Estimated by a model fitted to DFT

compound  functional  ideal work of separation [J/m²]
ScPt (110) covered by Mo2N (101)  ML-r2SCAN+rVV10  3.5